crystal	symmetry	method	shear modulus G [GPa]
Mg3BiSb5	R3m	ML-r2SCAN+rVV10	13.4